Approximate values from a learned model (not first-principles results)

Q: What does ML-r2SCAN+rVV10 give for OSe2Cl2 (2L) (remark: this method failed a lab check)?
A: The work of separation is 0.223 J/m².

Q: What does ML-r2SCAN and r2SCAN+rVV10 give for Sr5In10Te12S8 (C2/m)?
A: The electronic permittivity is 6.64.